Estimated by a model fitted to DFT

| Compound | Space group | System | Theory | Result |
|---|---|---|---|---|
| zinc-blende GaAs | F-43m | Ca on Ga's site next to Cd on Ga's site | ML-estimated HSE06 | binding energy for E_F pinned at the valence band's top 0.03 eV |
| w-AlN | - | As replacing a N atom next to C substituting for Al | surrogate HSE06 | binding energy (positive if they attract) (As_N(0) + C_Al(-1) → As_N–C_Al(-1)) 2.37 eV |
| alpha-Al2O3 | R-3c | Ca replacing an Al atom paired with K substituting for Al | estimated HSE06 | association energy for Ca_Al(-1) + K_Al(0) → Ca_Al–K_Al(-1) 0.92 eV |
| α-quartz SiO2 | - | Ga on O's site next to interstitial Cu | ML-predicted HSE06 | fixed-charge binding energy (q = -2) 0.48 eV |
| orthorhombic Si2N2O | - | Sc on Si's site next to interstitial H | ML-HSE06 | fixed-charge binding energy for Sc_Si(0) + H_i(+1) → Sc_Si–H_i(+1) 0.85 eV |
| 4H-SiC | - | one Au atom in place of a host C atom adjacent to one O atom in an interstitial position | surrogate HSE06 | binding energy at E_F = mid-gap 1.26 eV |
| zinc-blende InP | F-43m | first-neighbour pair formed by a single Cd atom replacing In and Ta occupying one In site | ML-predicted HSE06 | binding energy (positive if they attract) (Cd_In(-1) + Ta_In(+1) → Cd_In–Ta_In(0)) 0.34 eV |
| polar orthorhombic HfO2 | - | nearest-neighbor pair of yttrium replacing a hafnium atom and a Fe_Hf substitution | ML-HSE06 | binding energy (positive if they attract) (Fe_Hf(0) + Y_Hf(-1) → Fe_Hf–Y_Hf(-1)) 0.17 eV |